Estimates, from a fitted model

For each compound: ML-estimated lattice part of the thermal conductivity [W/(m K)]; ML-estimated highest phonon frequency [cm-1]
GaGeBr3 is 0.89, 340
Tm6InO4 (Cmcm, orthorhombic) is 5.1, 440
Zn3Co16S26 is 14.6, 400
Ge2Bi2O5 is 1.92, 700
ReTeSe is 10.1, 280
Pnma Sr5Al2As6 is 1.37, 340
Tl0.005Cu0.005Bi2Te2S is 0.89, 190
SrTl2Te2 is 0.89, 120
Ce2OsO (Im-3, cubic) is 4.22, 350
La0.089Eu0.801Fe4Sb12.02 (Im-3, cubic) is 1.51, 250
Pr1.6Mg0.4Ni (I4/mcm, tetragonal) is 1.76, 220
Al0.82In0.18CuTe2 (I-42d, tetragonal) is 4.23, 320
Li8SiS6 is 2.72, 570
Sc5GeSe5 is 4.69, 270
Ba3YZn6As7 is 1.84, 230
Cu0.89Ge2.496Si0.104P2.5 is 6.5, 440